ML estimates for possibly hypothetical materials (not first-principles results):

With ML-r²SCAN, we obtain for orthorhombic Y3Mn34Ni9Bi6 (Pmmn) a transverse sound speed of 2.4 km/s.

Calculations on tetragonal Sr2Bi2Ti2OF2 (I4/mmm) with ML-r²SCAN yield a transverse sound speed of 2.5 km/s.

Calculations on tetragonal La6Y4In2Cu5Au5 (P4/mbm) with ML-r²SCAN yield a transverse sound speed of 1.5 km/s.

With ML-r²SCAN+rVV10, we obtain for orthorhombic Sr3ScSe4 (Cmmm) a transverse sound speed of 2.7 km/s.